Be7C2N2 (space group Pmma, No. 51) was studied in ML-r2SCAN, where its V/N equals 7.56 Å³ per atom.

SrRu11Ga (space group C2/m) was studied in ML-r2SCAN, where its cohesive energy equals 5.69 eV per atom.

LaCu6Au6 (space group Immm) was studied in ML-r2SCAN, where its CIE L* equals 81.1.

HfZrGaNb (space group P4mm) was studied in ML-r2SCAN, where its interband imaginary permittivity ε″ at 5 eV equals 10.5.

Tl2GeO2Se (space group P-1) was studied in ML-r2SCAN, where its r2SCAN gap without SOC equals 1.81 eV.

The O self-interstitial in indium arsenate (InAsO4) (space group Pnma, No. 62) (under the most favorable growth conditions for the defect) was studied in ML-r²SCAN with HSE06 band edges (remark: further charges may be stable), where its formation energy E_f of the defect with charge +1 for a Fermi level at the top of the valence band equals 1.76 eV.

barium sulfate (BaSO4) (space group I4_1/a, No. 88) (absolute temperature 300 K) was studied in ML-r2SCAN, where its specific-heat-weighted anharmonic phonon linewidth in percent of frequency equals 5.26.

CrAsTe4 (space group P2/m, No. 10) was studied in ML-r²SCAN+rVV10, where its interband imaginary permittivity ε″ at 0.75 eV equals 23.0.